Predictions of a model fitted to DFT for known or invented materials (not simulated directly)

Compound & Method & Remark & Formation energy [eV/atom] \\
\hline
amorphous B$_{0.77}$Co$_{0.23}$ (ρ = 2.943 g/cm³) & ML-r2SCAN+rVV10 & a learned potential made the glass & 0.2 \\
amorphous Fe$_{0.69}$B$_{0.27}$C$_{0.04}$ & ML-r2SCAN meta-GGA & a learned potential made the glass & 0.0 \\